glassy Ta0.74Y0.13B0.13O0.832N0.938
functional: ML-r2SCAN+rVV10
remark: a learned potential made the glass
Young's modulus: 133 GPa

glassy 55.6B2O3–41.3SiO2–3.2La2O3 (mol%)
functional: ML-r2SCAN+rVV10
remark: a learned potential made the glass
Young's modulus: 33.9 GPa

glassy Sb35Ge21As14Se30
functional: ML-r2SCAN+rVV10
remark: a learned potential made the glass
Young's modulus: 29.7 GPa

glassy Si0.52Ba0.25W0.23O0.754N0.817
functional: ML-r2SCAN+rVV10
remark: a learned potential made the glass
Young's modulus: 84 GPa

amorphous Cu47Ta35P18 oxide
functional: ML-r2SCAN+rVV10
remark: a learned potential made the glass
Young's modulus: 74 GPa

amorphous Si70Y30 oxynitride with 10% N
functional: ML-r2SCAN+rVV10
remark: a learned potential made the glass
Young's modulus: 92 GPa

glassy 88.9SiO2–11.1Bi2O3 (mol%)
functional: ML-r2SCAN+rVV10
remark: a learned potential made the glass
Young's modulus: 57 GPa

glassy 46.1In2O3–29.7SnO2–10.2Ga2O3–14.1ZnO (mol%)
functional: ML-r2SCAN+rVV10
remark: a learned potential made the glass
Young's modulus: 112 GPa